Formula & Symmetry & Case & Theory & Remark & Result \\
\hline
GaSiP & No. 156 & Fe incorporated on the P sublattice ($\mathrm{Fe_{P}}$) & ML-DD-RSH-CAM & further charges may be stable & E(+1/0) - E$_{VBM}$ 0.13 eV \\
Y$_2$AlSiC (001) & No. 11 & - & ML-r2SCAN & - & WF 3.01 eV \\